formula & space group & theory & electron band mass [m0] \\
\hline
C$_6$H$_{10}$Cl$_4$CuBr$_8$ & P2$_1$/c & ML-r2SCAN+rVV10 & 17 \\
C$_9$H$_{13}$N$_5$O$_3$ & P-1 & ML-r2SCAN+rVV10 & 7 \\
Ti$_2$F$_3$Br$_3$ & P-62m & ML-r2SCAN+U+rVV10 & 8 \\
Li(H2S)(SH) & P-1 & ML-r2SCAN+rVV10 & 0.7 \\
SrPb(OH)$_2$Br$_2$ & Cm & ML-DFT-r2SCAN & 0.6 \\
Mg$_4$RuO$_5$ & Aem2 & ML-HSE06 with spin-orbit coupling where it matters, over all directions & 1.2 \\
Pr$_3$NbO$_4$Br$_6$ & Cc & ML-r2SCAN+rVV10 & 5 \\
Ca$_6$ScAlAs$_6$ & Cmce & ML-r2SCAN+rVV10 & 0.7 \\
Be$_3$Cd$_2$Ge$_8$AsP$_9$ & C2 & ML-DFT-r2SCAN & 0.4 \\
CoGeSe & P2$_1$ & ML-r2SCAN+rVV10 & 2.0 \\
Cs4B9S9 & P-1 & ML-DFT-r2SCAN & 2.1 \\
Ba$_6$La$_2$Ir$_2$O$_{13}$ & P4$_1$ & ML-DFT-r2SCAN & 11 \\
Cs$_2$Ba$_2$SrO$_4$ & C2/m & ML-DFT-r2SCAN & 0.6 \\
Na$_2$Sn$_2$Se$_5$ & I-42m & ML-r2SCAN+rVV10, without spin-orbit coupling, over all directions & 0.3 \\
LiCu$_3$HfTe$_4$ & P-43m & ML-DFT-r2SCAN & 1.0 \\
La4Ga2CuTe5AuSe5 & C2 & ML-DFT-r2SCAN & 0.8 \\
AgMg$_2$AlTe$_4$ & I-42m & ML-r2SCAN+rVV10 & 0.21 \\
La2YIr3I18 & Fm-3m & ML-DFT-r2SCAN & 1.1 \\
RbLu(SO$_4$)$_2$ & P-3 & ML-DFT-r2SCAN & 0.7 \\
Y$_2$Mg$_9$Zr$_6$In$_3$Sn$_3$N$_{23}$ & P-1 & ML-DFT-r2SCAN & 0.5 \\
Al8As4PN3 & R3 & ML-r2SCAN+rVV10 & 0.3 \\
NiCa$_3$(SiO$_4$)$_4$ & Pm & ML-r2SCAN+U & 9 \\
Ba$_{14}$La$_7$TaSb$_8$O$_{47}$ & Fm-3m & ML-DFT-r2SCAN & 0.5 \\
rhombohedral VZnLiO4 & R3, no. 146 & ML-r2SCAN+U & 8 \\
ZnNiF5 & C2/c & ML-r2SCAN+U & 2.6 \\
Ag$_2$V$_4$O$_{11}$ & C2/m & ML-r2SCAN+rVV10 & 1.6 \\
Rb4PdP2S8 & P-1 & ML-r2SCAN+rVV10 & 4 \\
CsRb2Cd2Cl7 & I4/mmm & ML-r2SCAN+rVV10 & 0.5 \\
B2Pb4Cl5F9 & C2/m & ML-r2SCAN+rVV10 & 0.8 \\
VP4O12 & P21 & ML-r2SCAN+U & 19 \\
NbGe$_{16}$H$_{20}$NO$_2$ & P-1 & ML-r2SCAN+rVV10 & 1.5 \\
monoclinic Ge5H6ClCrAsO3 & #9 & ML-r2SCAN+rVV10 & 2.3 \\